Learned estimates of DFT results for real and hypothetical materials (not simulated directly).

(Ac,Nb)Ox-inserted amorphous SiO2/HfO2 (inserted cations: 75% Ac, 25% Nb) / ML-r²SCAN (remark: a learned potential made the glass; this method failed a lab check; the HfO2 is largely crystalline) / threshold shift -0.502 V
(Tc,La)Ox-inserted amorphous SiO2/HfO2 (inserted cations: 75% Tc, 25% La) / ML-r²SCAN (remark: a learned potential made the glass; this method failed a lab check; the HfO2 is largely crystalline) / threshold shift -0.355 V
amorphous SiO2/HfO2 with an oxide layer of 75% In and 25% Ga / ML-r²SCAN (remark: a learned potential made the glass; this method failed a lab check; the HfO2 is largely crystalline) / threshold shift -0.109 V
amorphous SiO2/HfO2 with an oxide layer of 75% W and 25% Ta / ML-r²SCAN (remark: a learned potential made the glass; this method failed a lab check; the HfO2 is largely crystalline) / threshold shift -0.216 V
(Po,Bi)Ox-inserted amorphous SiO2/HfO2 (inserted cations: 75% Po, 25% Bi) / ML-r²SCAN (remark: a learned potential made the glass; this method failed a lab check; the HfO2 is largely crystalline) / threshold shift -0.821 V
(Nd,Tc)Ox-inserted amorphous SiO2/HfO2 (inserted cations: 50% Nd, 50% Tc) / ML-r²SCAN (remark: a learned potential made the glass; this method failed a lab check; the HfO2 is largely crystalline) / threshold shift -0.409 V
(In,Te)Ox-inserted amorphous SiO2/HfO2 (inserted cations: 50% In, 50% Te) / ML-r²SCAN (remark: a learned potential made the glass; this method failed a lab check; the HfO2 is largely crystalline) / threshold shift -0.430 V
amorphous SiO2/HfO2 with an oxide layer of 75% Pm and 25% Na / ML-r²SCAN (remark: a learned potential made the glass; this method failed a lab check; the HfO2 is largely crystalline) / threshold shift -0.908 V
a-SiO2/a-HfO2 (U oxide layer, 10.9×10¹⁴ cations cm⁻²) / ML-r²SCAN (remark: a learned potential made the glass; this method failed a lab check; the HfO2 is largely crystalline) / threshold shift -0.257 V
a-SiO2/a-HfO2 (Ce oxide layer, 10.9×10¹⁴ cations cm⁻²) / ML-r²SCAN (remark: a learned potential made the glass; this method failed a lab check; the HfO2 is largely crystalline) / threshold shift -0.486 V
(Ta,Sn)Ox-inserted amorphous SiO2/HfO2 (inserted cations: 50% Ta, 50% Sn) / ML-r²SCAN (remark: a learned potential made the glass; this method failed a lab check; the HfO2 is largely crystalline) / threshold shift -0.164 V
(Nd,Sc)Ox-inserted amorphous SiO2/HfO2 (inserted cations: 50% Nd, 50% Sc) / ML-r²SCAN (remark: a learned potential made the glass; this method failed a lab check; the HfO2 is largely crystalline) / threshold shift -0.381 V
(Po,Mo)Ox-inserted amorphous SiO2/HfO2 (inserted cations: 75% Po, 25% Mo) / ML-r²SCAN (remark: a learned potential made the glass; this method failed a lab check; the HfO2 is largely crystalline) / threshold shift -0.862 V
amorphous SiO2/HfO2 stack with an oxide layer whose cations are 50% radium and 50% lutetium at a combined areal density of 10.9×10¹⁴ cm⁻² / ML-r²SCAN (remark: a learned potential made the glass; this method failed a lab check; the HfO2 is largely crystalline) / threshold shift -0.687 V
(Cs,Ta)Ox-inserted amorphous SiO2/HfO2 (inserted cations: 75% Cs, 25% Ta) / ML-r²SCAN (remark: a learned potential made the glass; this method failed a lab check; the HfO2 is largely crystalline) / threshold shift -1.679 V
(P,Ho)Ox-inserted amorphous SiO2/HfO2 (inserted cations: 75% P, 25% Ho) / ML-r²SCAN (remark: a learned potential made the glass; this method failed a lab check; the HfO2 is largely crystalline) / threshold shift -0.399 V